Cu(001) on RuO2(110) (rutile structure)
functional: ML-r2SCAN+rVV10
remark: this method failed a lab check
angle of contact: 87 deg

InY14La7B2O36 [R-3m], interstitial B
functional: ML-HSE06
remark: further charges may be stable
donor ionization energy (+1/0): 1.04 eV